Estimates, from a fitted model

Columns: ML-estimated band gap [eV]; ML-estimated Vickers hardness [GPa]
Li2Cr2O7 | 2.26, 2.52
Zr3Te4S3I3N9 | 1.81, 2.17
BaCSe2O9 | 5.09, 2.30
Al2BP3O12 (P63/m, no. 176) | 8.34, 8.1
La(InTe2)3 | 0.69, 1.62
K6In6AsP7 | 1.22, 2.52
Pr2Te2.8Se1.2O11 | 3.83, 3.39
Sr0.4Ca1.6CdP2 | 1.87, 4.27
SrSb2S4 | 1.78, 0.98
Sb0.77Bi0.23SeI | 1.47, 0.73
Y2SnSe4 | 1.26, 2.09
Ag2ZrF2(TeO3)2 | 3.07, 3.17
Zn(CSb)2 | 1.23, 5.8
CoO4Pd3 | 0.94, 7.2
Ag2CdS4Si | 2.72, 1.94
In0.03Ga0.97N (F-43m, no. 216) | 3.06, 16.0
Mg2.85Sc0.15MoN4 | 3.01, 9.2
NaTa3(LaO3)4 | 2.84, 9.2
Ba1.4112Sr0.3528H2.529I | 3.06, 1.88
AsIO | 2.54, 1.37
Ag2Cr9Se11 (R-3, no. 148) | 0.94, 2.61
Ho2Pb2O7 | 2.83, 9.6
Ni2SeO3 | 2.83, 6.0
CoC8N6 | 5.01, 2.80
Rb1.67Cs0.33TeBr6 | 2.09, 0.70
EuInLiSe3 (Pnma) | 2.00, 1.85
BiZnAsO | 0.66, 2.39
Pt0.67S1.94P0.06 | 1.23, 3.20
Ti0.85Pt0.15O2 | 2.46, 9.2
KV2AsO11 | 2.18, 3.09
TiSeO | 0.51, 3.36
ordered KPtI0.5Br2.5 | 1.87, 0.78